Estimates, from a fitted model

For each compound: ML-estimated atomic volume Ω [Å³]; ML-estimated melting point [K]
Zr4Si23 | 17.17, 1347
ZrTiNiO₅ | 10.99, 1950
TbSn7Au3 | 23.9, 900
Eu2GdSbO6 | 14.77, 1839
H6GaC4ClO6 | 10.88, 494
Ba₃NbZn₃P₃O₁₆ | 13.97, 1568
BBr₃O₄F₁₀ (P2₁2₁2, #18) | 15.11, 290
Al3Ir | 15.18, 1780
Ba₃V₃ClO₁₀ | 17.20, 1394
In₂B(AsO₄)₃ | 13.05, 1297
CeCoAl | 18.85, 1264
Cu₂Fe₂Sn₄O₁₃ | 11.18, 1637
C₃H₅O₉ | 9.89, 289
SmFe2Si2 | 15.71, 1781
DySiPd₂ | 17.27, 1688
Lu0.72Ho0.28AsO4 | 12.79, 1908
CoC4ClO10 | 13.60, 670
InH₅C₅I₃N | 19.11, 565
Eu₂P₃Au | 22.7, 1467
Cs₆Dy₂₁S₃₄Br | 27.4, 1966
PrAgGe | 22.2, 1592
Cs₁.₂Na₀.₈BaC₂O₆ | 16.03, 1053
SrSn4S6 | 24.5, 1086
KIn3As2S8 | 24.6, 939